Surrogate-model predictions

We ran surrogate DFT-r2SCAN on Sr migration by the interstitial mechanism in InGaAs2 (P-4m2) (ordered zinc-blende, charge +2) and found that its migration barrier is 1.24 eV.
We ran ML-predicted DFT-HSE06 on a Fe–La defect pair (FeAl–LaAl) in α-Al₂O₃ (remark: shallow levels aren't counted) and found that its transition level above valence band (+2/+1) is 0.59 eV.